Values estimated by a neural network for materials that may not exist (not calculations):

rhombohedral Ca2Ge4Se5S5 [R32], calcium vacancy hopping, ion charge: 2, path: the easiest | ML-HSE06 on a learned potential's paths | migration energy 0.89 eV
a-SiO2/(Lu,C)Ox/a-HfO2 (Lu:C = 75:25 in the interlayer) | ML-r2SCAN meta-GGA (remark: a learned potential made the glass; this method failed a lab check; the HfO2 is largely crystalline) | threshold voltage shift -0.279 V
junction between NaNbO3 and LaAlO3, (001) orientation, at the in-plane lattice constant of NdGaO3 | an ML model of a dielectric-dependent hybrid + spin-orbit coupling (remark: this method failed a lab check) | valence band offset ΔEv (positive if lower in LaAlO3) -0.12 eV
orthorhombic HgCd3Se4 [Pmn2_1], cobalt on the mercury site (CoHg) | ML-HSE06 hybrid DFT (remark: further charges may be stable) | E(0/1-) - E_VBM 1.60 eV
Ca [Im-3m], dilute Sb solute | ML-r2SCAN meta-GGA | ΔH_sol (elemental solute reference) -2.17 eV
LaTiSb [P4/nmm] | ML-r²SCAN+rVV10 | E_f -0.88 eV/atom
BaTiO3(100) [P4mm] with a GaAsO4(01-12) [P3_121] overlayer, coincidence cell 2 | ML-r²SCAN+rVV10 with HSE06 band edges | valence band offset ΔEv (positive if lower in BaTiO3) -1.59 eV
monoclinic CuPS4 [C2/c], at T = 300 K | ML-r²SCAN+rVV10 | κ_lat without phonon-isotope scattering 2.78 W/(m K)
tetragonal AgScMo2O8 [P4/nnc], at T = 300 K | ML-r2SCAN meta-GGA | κ_lat without phonon-isotope scattering 1.40 W/(m K)
monoclinic GaNb6W2 [C2/m] | ML-r2SCAN meta-GGA | E_f -0.06 eV/atom
Cu3PSe4(010) [Pmn2_1] with a ZrSe2(0001) [P-3m1] overlayer, coincidence cell 2 | ML-r²SCAN+rVV10 with HSE06 band edges | valence band offset ΔEv (positive if lower in Cu3PSe4) -0.23 eV
Mg3Zn9Cu2Pt2 [Cmcm], Mg and Zn on each other's sites, charge: 0 | ML-r2SCAN meta-GGA | ΔE for site exchange of a nearby atom pair 0.09 eV
tetragonal NaBa4Y2B8O18Cl3 [P4_2nm] | ML-r2SCAN meta-GGA (remark: without LO-TO splitting) | maximum zone-center phonon frequency (no LO-TO splitting) 1441 cm^-1
junction between InGaAs (In fraction 0.625) and Hg0.1875Mg0.8125Se0.875Te0.125, (001) orientation, at the in-plane lattice constant of GaAs | ML-HSE06 + spin-orbit coupling (remark: this method failed a lab check) | valence band offset ΔEv (positive if lower in Hg0.1875Mg0.8125Se0.875Te0.125) 1.04 eV
tetragonal SnAgCuSiTe4 [I-4] | ML-r2SCAN meta-GGA | E_f -0.09 eV/atom
orthorhombic Li2CdSnTe4 [Pmn2_1], neutral vacancy on the tellurium sublattice (VTe), at the Te-rich extreme | ML-r²SCAN+rVV10 | ΔEf 1.59 eV
InRhO3 perovskite, neutral vacancy on the oxygen sublattice (VO), at the O-rich extreme | ML-r2SCAN meta-GGA | ΔEf 3.35 eV
tetragonal CH3EuO7S [P4_1] | an ML model of an optimally tuned hybrid with spin-orbit coupling | predicted energy gap 4.57 eV
monoclinic BaCuSiO4 [Cm] | ML-r2SCAN meta-GGA | static dielectric constant ε0 9.1
Sm2SiO5 [Cc], (010) surface, from the bulk band edges | ML-HSE06 hybrid DFT (remark: 4f levels left out) | ionization potential (IP) 7.43 eV
CaF2(111) covered by NiAl(110) | ML-r²SCAN+rVV10 with HSE06 band edges | electron barrier height 3.37 eV
orthorhombic Y2RhBa6(010) slab [Cmce] | ML-r2SCAN meta-GGA | work function 2.38 eV
Ba5AlSi2N7 [P21] | ML-HSE06 hybrid DFT | predicted energy gap 2.67 eV
YAs contact to 4H-SiC(0001) | ML-r²SCAN with HSE06 band edges (remark: this method failed a lab check) | electron barrier height 1.62 eV
junction between InGaAs (In fraction 0.875) and Hg0.0625Mg0.9375S0.5625Te0.4375, (001) orientation, at the in-plane lattice constant of InP | ML-HSE06 + spin-orbit coupling (remark: this method failed a lab check) | conduction band offset ΔEc (positive if lower in In0.875Ga0.125As) 1.22 eV
hexagonal Cs3Na2CuAs2 [P6_3/mmc], vacancy on the arsenic sublattice (VAs) | ML-r²SCAN+rVV10 with HSE06 band edges (remark: further charges may be stable) | E(1+/0) - E_VBM 1.09 eV
orthorhombic Sc5HfBa6 [Immm], Sc_Hf + Hf_Sc antisite pair, charge: 0 | ML-r2SCAN meta-GGA | ΔE for site exchange of a nearby atom pair -0.06 eV
Cu3GaSe4 [Pmn21], neutral Cu vacancy, Cu-rich | ML-r2SCAN meta-GGA | ΔEf 1.32 eV
α-cristobalite-structured SiO2(001) covered by Pb(111) | ML-r²SCAN+rVV10 (remark: this method failed a lab check) | work of separation 1.05 J m-2
hexagonal KGd4H3Br8(11-20) slab [P-6m2], from the bulk band edges | ML-r2SCAN meta-GGA | ionization potential (IP) 3.50 eV
ZrSi2 contact to c-BN(001) | ML-r2SCAN meta-GGA | interface energy E_int 2.66 J m-2
La2SnS5 [Pbam], interstitial H | ML-r²SCAN with HSE06 band edges (remark: further charges may be stable) | E(1+/0) - E_VBM 0.52 eV